Estimates, from a fitted model

ML-estimated average atomic volume [Å³]
Fe2Cu2Si4O13 (P21/m): 11.06
Ag6Hg3As4S12: 22.2
RbTbPdO3 (C2/m): 15.67
Sc4AlV3O12: 10.47
LaTe2Si2 (Imma): 27.4
SmSiPt: 20.1
KAlS2 (Pbca): 25.0
Cs3Nd3Si2C6O22: 14.38
CsMg2NaSi4O10F2: 13.10
As3Li5O10: 11.64
BiSiS3: 23.7
Rb2PtBr6 (Fm-3m): 31.5
MnCu4Si2Te7 (C2): 26.1
KLi2YGe6O15: 12.97
NaBaAlH2OF6: 11.84
GdHO8S2: 11.87
Sr3TiMo2O9 (P-1): 12.34
LaRhW: 20.2
O14H18I4GeN2: 11.65
lithium beryllium phosphate: 9.77
Al5Co4Bi: 14.26
SmAs4HO12: 12.75
NdIn2Ni: 21.5
Na2Ti3ZnO8: 11.84
KCSeO3F3: 15.33
Sn2Cd (Pnma): 26.1
Ce0.6Yb5.4Fe23: 14.81
B0.3Pt0.7: 12.97
Zn8Ru5 (I-43m): 13.89
InAs0.14P0.86: 25.7
MoCl2O2F4: 16.89
CeCoP0.99Se0.01O: 15.79